Estimates from a network trained on simulations for known or invented materials (not simulated directly)

| Compound | Space group | Theory | Predicted blueshift of the absorption onset from the bandgap [eV] |
|---|---|---|---|
| Na3CuCl4 | Pmn21 | ML-r2SCAN shifted to the HSE06 gap + SOC | 0.31 |
| Ag4Cl7Rh | C2/m | ML-r2SCAN shifted to the HSE06 gap | 0.21 |